Surrogate-model predictions

ML-predicted r²SCAN+rVV10 gives tetragonal NbPd3(001) on top of fcc Cu(110) a work of separation W_sep of 3.69 J/m2.

ML-predicted r²SCAN+rVV10 predicts that the B-terminated ZrB2(0001)–Pb(001) interface (remark: this method has passed no lab check, and failed one on pairs that react) has a work of separation W_sep of 2.14 J/m2.

ML-predicted r²SCAN+rVV10 gives P-31m SrSb2O6(11-20) on Pnma NdGaO3(110) a work of separation W_sep of 2.04 J/m2.

ML-predicted r²SCAN+rVV10 predicts that cubic ZrIr3(100) on top of monoclinic MoO2(010) has a work of separation W_sep of 2.75 J/m2.

ML-predicted r²SCAN+rVV10 gives cubic YbHg(110) on top of hexagonal ScB2(10-11) a work of separation W_sep of 2.21 J/m2.

ML-predicted r²SCAN+rVV10 gives fcc Ag(111) on top of spinel ZnCr2O4(100) (remark: this method failed a lab check: work of separation) a work of separation W_sep of 1.24 J/m2.

ML-predicted r²SCAN+rVV10 predicts that α-Ti3AlC2(0001) on top of rhombohedral RbTbSe2(0001) (remark: this method failed a lab check: work of separation) has a work of separation W_sep of 0.45 J/m2.

ML-predicted r²SCAN+rVV10 predicts that the HfSi2(101)–La(111) interface (remark: this method has passed no lab check, and failed one on pairs that react) has a work of separation W_sep of 2.7 J/m2.